Machine-learning estimates, not calculations

a PtSe2(0001)/PbSe(100) junction was studied in estimated r2SCAN+rVV10 (remark: this method failed a lab check: work of separation), where its work of separation equals 0.4 J/m².